Estimated by a model fitted to DFT

ML-predicted HSE06 run on wurtzite GaN in P63mc, N interstitial beside Cd replacing a Ga atom finished: binding energy (positive if they attract) (Cd_Ga(-1) + N_i(0) → Cd_Ga–N_i(-1)) = 0.18 eV